Properties predicted by machine learning:

ML-DFT (r2SCAN) gives Ca₃PtPd₃ [C2/m] a ΔEf with SOC of -0.72 eV/atom.